{"compound": "YAlInBiS6", "space_group": "P2/c", "system": "interstitial S, in the growth that favours it most", "method": "ML-r2SCAN+rVV10 with HSE06 band edges", "remark": "further charges may be stable", "E_form (EF at midgap) [eV]": 1.0}
{"compound": "NdGa2Re2W2", "space_group": "P4mm", "system": "(110) slab", "method": "an ML model of the study of adsorption in HSE06+D4 (starting from r2SCAN+rVV10's structures)", "ΔE_ads of H (HSE06-D4) [eV]": -1.1}
{"compound": "amorphous Mo49In36Hf15 oxide", "method": "ML-r2SCAN+rVV10", "remark": "a learned potential made the glass", "Young's modulus (Y) [GPa]": 69}
{"compound": "NbMnTe5 in bilayer form", "method": "ML-r2SCAN+rVV10", "remark": "this method failed a lab check", "energy per unit area required to separate the layers [J m-2]": 0.38}